Estimates from a network trained on simulations for real and hypothetical materials (not simulated directly).

ML-r2SCAN with HSE06 band edges run on GdB6/O-terminated diamond(110) (remark: this method failed a lab check; 4f levels left out) finished: Schottky barrier Φn = 2.3 eV
ML-HSE06 on a learned potential's paths run on AgMg2AlSe4 (I-42m), Ag migration by the vacancy mechanism, charge: 1, path: the easiest finished: Em = 1.2 eV
ML-r2SCAN+rVV10 with HSE06 band edges run on tetragonal Cr5B3(112)/perovskite YScO3(001) interface (remark: this method failed a lab check) finished: Schottky barrier Φn = 2.6 eV
ML-HSE06 on a learned potential's paths run on Ti3Ir2Se8 (C2/m), Ti migration by the interstitial mechanism, charge: 1, path: the easiest finished: Em = 1.5 eV
ML-r2SCAN+rVV10 run on zinc phosphorus triselenide (Zn2P2Se6) (R-3), (11-20) facet finished: ionization energy = 5.7 eV
ML-HSE06 + SOC run on GaAs/In0.1875Al0.375Ga0.4375As on Si0.5Ge0.5(001) (remark: this method failed a lab check) finished: barrier height for holes going from GaAs to In0.1875Al0.375Ga0.4375As = 0.1 eV
ML-r2SCAN+rVV10 run on a-Zn0.4Ge0.38Ga0.13W0.09O1.625 (remark: a learned potential made the glass) finished: Young's modulus (Y) = 73 GPa
ML-r2SCAN+rVV10 with HSE06 band edges run on 1L SnSe supported on Ti3C2Cl2 (remark: this method failed a lab check) finished: Schottky barrier Φn = 1.3 eV
ML-r2SCAN meta-GGA run on K2Si (C2/c) finished: estimated energy band gap = 0.0 eV
ML-r2SCAN meta-GGA run on FeF3 (Cmcm) finished: clamped-ion dielectric permittivity ε(∞) = 2.7
ML-r2SCAN meta-GGA run on Al3Ti2Ge3 (P63/mcm) finished: bulk modulus K = 108 GPa
ML-r2SCAN+rVV10 run on K2Sn4Te3S3 (P212121) finished: bulk modulus K = 19 GPa